At the ML-r²SCAN+rVV10 level, the V(Ge) (q = 0) defect in TlGeCl3 [No. 61] (Ge-rich conditions) shows a defect formation energy of 2.12 eV.